Values estimated by a neural network for possibly hypothetical materials

[ML-HSE06 hybrid DFT] calcium chromium fluoride CaCr2F10 (#5), (60-1) face, from the bulk band edges: E_vac − E_VBM = 10.23 eV
[ML-r2SCAN meta-GGA] cobalt scandium oxide Co2ScO4 (#15), (111) face, from the bulk band edges: E_vac − E_VBM = 5.06 eV
[ML-r2SCAN meta-GGA] KTlAs2PdSe6(111) surface (#5), from the bulk band edges: E_vac − E_VBM = 5.23 eV
[ML-r²SCAN+U] V2Ni3Ge3O9 (R-3), (0001) surface, from the bulk band edges: E_vac − E_VBM = 4.84 eV
[ML-r²SCAN+U] Ni3S2O8(TeO3) (#12), (001) face, from the bulk band edges: E_vac − E_VBM = 7.26 eV
[ML-HSE06 hybrid DFT] chromium titanium tungsten oxide CrTiWO6 (#102), (100) face, from the bulk band edges: E_vac − E_VBM = 6.99 eV
[ML-r2SCAN meta-GGA] AuGaSiO5(100) surface (#14), from the bulk band edges: E_vac − E_VBM = 7.93 eV
[ML-HSE06 hybrid DFT] RuSi31 (Cm), (20-1) surface, from the bulk band edges: E_vac − E_VBM = 5.12 eV
[ML-r²SCAN+U] C16H20MnN2O18(-111) surface (#2), from the bulk band edges: E_vac − E_VBM = 5.35 eV
[ML-HSE06 hybrid DFT] V3MoP3WO12(01-1) surface (#2), from the bulk band edges: E_vac − E_VBM = 4.74 eV
[ML-r2SCAN meta-GGA] InSbSi2Te6 (R3), (02-21) surface, from the bulk band edges: E_vac − E_VBM = 5.29 eV
[ML-HSE06 hybrid DFT] Na8OS3(301) surface (#139), from the bulk band edges: E_vac − E_VBM = 4.10 eV
[ML-r2SCAN meta-GGA] Ce4PuO10 (I4/mmm), (112) surface, from the bulk band edges: E_vac − E_VBM = 6.04 eV
[ML-r2SCAN meta-GGA] CaMoTeO6(0001) surface (#163), from the bulk band edges: E_vac − E_VBM = 5.76 eV
[ML-HSE06 hybrid DFT] Ba2Zn2P6Pb6O25(001) surface (#2), from the bulk band edges: E_vac − E_VBM = 6.59 eV
[ML-r²SCAN+rVV10] CdZnSeS(010) surface (#33), from the bulk band edges: E_vac − E_VBM = 6.09 eV
[ML-HSE06 hybrid DFT] Tl6SeF4(101) surface (#128), from the bulk band edges: E_vac − E_VBM = 4.55 eV
[ML-r²SCAN+U] Ra3Fe2O6 (I4/mmm), (103) surface, from the bulk band edges: E_vac − E_VBM = 3.53 eV
[ML-r²SCAN+rVV10] chromic anhydride (CrO3) (#40), (100) face, from the bulk band edges: E_vac − E_VBM = 8.79 eV
[ML-r2SCAN meta-GGA] niobium aluminum oxide NbAlO4 (#141), (101) face, from the bulk band edges: E_vac − E_VBM = 7.22 eV
[ML-HSE06 hybrid DFT] Mg4W3TeO16(110) surface (#3), from the bulk band edges: E_vac − E_VBM = 9.40 eV
[ML-HSE06 hybrid DFT] Ba2SiTe4(001) surface (#62), from the bulk band edges: E_vac − E_VBM = 4.41 eV
[ML-r²SCAN+U] Lu2NiMnO6 (P21/c), (111) surface, from the bulk band edges: E_vac − E_VBM = 6.59 eV
[ML-HSE06 hybrid DFT] TlBe2(RbO3)F2(11-20) surface (#156), from the bulk band edges: E_vac − E_VBM = 7.71 eV
[ML-HSE06 hybrid DFT] lithium holmium selenide LiHoSe2 (#166), (10-14) face, from the bulk band edges (remark: 4f levels left out): E_vac − E_VBM = 5.57 eV
[ML-HSE06 hybrid DFT] NaNb2O6 (C2/m), (101) surface, from the bulk band edges: E_vac − E_VBM = 8.19 eV
[ML-r²SCAN+rVV10] potassium lead bromide KPb2Br5 (#140), (001) face, from the bulk band edges: E_vac − E_VBM = 5.74 eV
[ML-r2SCAN meta-GGA] NaGeTaO5(13-1) surface (#12), from the bulk band edges: E_vac − E_VBM = 7.92 eV
[ML-r²SCAN+rVV10] ordered InSe0.5S0.5(0001) surface (#160), from the bulk band edges: E_vac − E_VBM = 5.62 eV
[ML-HSE06 hybrid DFT] barium hafnium tin oxide Ba2HfSnO6 (#225), (311) face, from the bulk band edges: E_vac − E_VBM = 6.17 eV
[ML-r²SCAN+rVV10] Si4H14F2N2O10P2U2(10-2) surface (#2), from the bulk band edges: E_vac − E_VBM = 5.88 eV
[ML-HSE06 hybrid DFT] LiPr4CuO8 (Cmmm), (130) surface, from the bulk band edges (remark: 4f levels left out): E_vac − E_VBM = 6.38 eV